Machine-learning estimates, not calculations

ZrSiO4 (I41/amd), Ca_Si-Na_i complex; ML-estimated HSE06 (remark: shallow levels aren't counted); ε(+1/-1) above the valence band maximum: 1.5 eV
Hf0.5Zr0.5O2 in hafnia's polar orthorhombic form, with Hf and Zr in alternate (001) planes, nearest-neighbor pair of Na substituting for Hf and Al replacing a Hf atom; ML-estimated HSE06 (remark: shallow levels aren't counted); -1/-2 ionization level above the VBM: 1.36 eV
bixbyite In2O3 (Ia-3), nearest-neighbor pair of the indium vacancy and calcium at an indium site; ML-HSE06 (remark: shallow levels aren't counted); E(+1/0) − E_VBM: 0.98 eV
wurtzite AlN (P63mc), Ti-on-Al substitution adjacent to the Sn-on-Al substitution; ML-estimated HSE06 (remark: shallow levels aren't counted); +1/0 charge-state transition energy above the VBM: 4.14 eV
germanium, complex of an extra Na atom between lattice sites and one Cl atom in an interstitial position at nearest-neighbour separation; ML-predicted HSE06 (remark: shallow levels aren't counted); thermodynamic +2/+1 level above the valence band: 0.41 eV
tetragonal SrTiO3, single Na atom replacing Ti immediately neighbouring Mn occupying one Sr site; estimated HSE06 (remark: shallow levels aren't counted); -3/-4 level relative to the VBM: 3.13 eV
θ-Al2O3, single Sc atom replacing Al directly beside C at a site normally held by O; ML-HSE06 (remark: shallow levels aren't counted); transition level above valence band (+5/+4): 0.16 eV
monoclinic HfO2, F_O-Nb_Hf pair; estimated HSE06 (remark: shallow levels aren't counted); transition level above valence band (+2/+1): 3.39 eV